Neither calculated nor measured, every value below is a machine-learned model's estimate of what the named method would find. Some random noise has been added.

Based on ML-HSE06, the neutral complex binding energy for substitutional Ca and the Zn-on-Si substitution in adjacent positions in the Si (Fd-3m) lattice is estimated at 1.49 eV.
Evaluating the segregation energy (best interface site versus semiconductor bulk, negative values favour pile-up) for substitutional Be at the Si(110) face beneath a layer of PtSn4 (remark: an idealized interface) with ML-r2SCAN gives -2.64 eV.
For the S-on-Mo substitution with Na substituting for Te as its nearest neighbour in monolayer MoTe2, the ML-HSE06 neutral-pair binding energy (positive when the pair is more stable than its separate neutral parts) is about 1.6 eV.
For the relaxed work of separation (impurity left on the energetically preferred surface) of the CuAu(101)/Cu2O(111) (cuprite structure) junction incorporating O impurities at 6.5e14 cm⁻² (remark: this method failed a lab check: a work of adhesion's change between two substrates), ML-r2SCAN+rVV10 yields about 1.26 J/m2.
For the segregation energy per atom (most stable interface position minus a position inside the semiconductor) for the Ni3Sn4/Si(001) interface with the B interstitial (remark: an idealized interface), the ML-r2SCAN value is -2.6 eV.
Here the pair binding energy for SiGe (F-43m) with the C_Si substitutional defect sitting right next to Mg at a site normally held by Si (remark: all defects neutral) is given by ML-HSE06 as 0.33 eV.
Within ML-HSE06, the defect-pair binding energy (all species neutral, positive for attraction) for interstitial Ni adjacent to a single Zn atom replacing Ge in Ge (Fd-3m) comes to 1.42 eV.
Using ML-HSE06, we find that the neutral-pair binding energy for a single Co interstitial next to an extra Na atom between lattice sites in bulk 2H-WS2 is 0.9 eV.
Here the complex binding energy (sum of the two neutral formation energies minus that of the neutral pair) for Al at an interstitial site and one Au atom in an interstitial position on neighbouring sites in SiGe, ordered as zinc blende (the real alloy is random) is given by ML-HSE06 as 1.4 eV.
The ML-HSE06 prediction for the pairwise binding energy of the nearest-neighbour configuration of Mn occupying one Mg site and interstitial Ni in rock-salt MgO (remark: all defects neutral) is 1.6 eV.
